Estimated by a model fitted to DFT

ML-hybrid DFT (HSE06) run on 4H-SiC, S–As complex (S_C–As_Si) (remark: shallow levels aren't counted) finished: transition level above valence band (+2/+1) = 1.52 eV
ML-hybrid DFT (HSE06) run on GaN, Mn–Ga complex (Mn_Ga–Ga_N) (remark: shallow levels aren't counted) finished: transition level above valence band (-1/-2) = 3.06 eV
ML-hybrid DFT (HSE06) run on monoclinic HfO₂ in No. 14, Ti–Ta complex (Ti_Hf–Ta_Hf) (remark: shallow levels aren't counted) finished: transition level above valence band (-1/-2) = 5.28 eV
estimated hybrid DFT (HSE06) run on HfZrO4 in Pc, Sc on Hf's site next to interstitial N, an ordered alloy (remark: shallow levels aren't counted) finished: transition level above valence band (0/-2) = 2.81 eV
ML-hybrid DFT (HSE06) run on monoclinic ZrO2 in P21/c, Se on O's site next to interstitial F (remark: shallow levels aren't counted) finished: transition level above valence band (+1/-1) = 2.3 eV
ML-hybrid DFT (HSE06) run on α-SnO in P4/nmm, Al on Sn's site next to Ge on Sn's site (remark: shallow levels aren't counted) finished: transition level above valence band (+1/0) = 0.29 eV
estimated hybrid DFT (HSE06) run on cubic Y₂O₃, Ta–N complex (Ta_Y–N_O) (remark: shallow levels aren't counted) finished: transition level above valence band (+4/+2) = 1.19 eV
ML-estimated hybrid DFT (HSE06) run on 2H-WS2 in P63/mmc, Be on W's site next to Sn on W's site (remark: shallow levels aren't counted) finished: transition level above valence band (-2/-3) = 1.49 eV
surrogate hybrid DFT (HSE06) run on h-BN in No. 194, vacancy–K complex (Vac_B–K_B) (remark: shallow levels aren't counted) finished: transition level above valence band (-1/-2) = 3.23 eV
ML-hybrid DFT (HSE06) run on cubic Sc2O3 in Ia-3, F on O's site next to interstitial Cl (remark: shallow levels aren't counted) finished: transition level above valence band (+1/0) = 3.32 eV
ML-hybrid DFT (HSE06) run on zircon-type HfSiO₄, vacancy–Cu complex (Vac_Hf–Cu_Hf) (remark: shallow levels aren't counted) finished: transition level above valence band (-5/-6) = 3.05 eV
ML-hybrid DFT (HSE06) run on anatase TiO2 in I41/amd, Ga on Ti's site next to K on Ti's site (remark: shallow levels aren't counted) finished: transition level above valence band (-1/-2) = 1.32 eV